Values estimated by a neural network for possibly hypothetical materials:

ML-DFT (r2SCAN) predicts that TiFe40Zn7 (space group P-42m) has a single-crystal elastic constant C66 of 83.6 GPa.
ML-r2SCAN+rVV10 gives Zn₂PH₈C₇S₈N₁₂ (space group P2₁/c, No. 14) a single-crystal elastic constant C66 of 9.1 GPa.